Estimates from a network trained on simulations for known or invented materials (not simulated directly).

- LiV3Co4Sb4 [I-42m], Sb vacancy: ML-DD-RSH-CAM (remark: further charges may be stable) (+/0) level relative to the valence band maximum 0.6 eV
- c-BN(001) covered by Li: ML-r2SCAN with HSE06 band edges (remark: this method failed a lab check) ΦBn 3.0 eV
- P₁₂H₁₀BiBr₃As₂ [P-1]: ML-r2SCAN+rVV10 electron effective mass 1.5 m_e
- MgBi₂S₄ [P-31m]: ML-r²SCAN electronic dielectric constant 9
- BaTm₂Al₂ZnO₈ [P-1]: ML-HSE low-frequency dielectric constant 15
- Zr2Ta3SiMoOs3 [Fddd]: ML-r²SCAN bulk modulus 241 GPa
- AlGaN₂(000-1) covered by ScSn₂: ML-r2SCAN with HSE06 band edges (remark: this method failed a lab check) ΦBn 1.5 eV
- Ca₂Sn [Fm-3m], calcium diffusion via vacancies, ion charge: 2, path: the easiest: ML-HSE06 on a learned potential's paths diffusion barrier 0.5 eV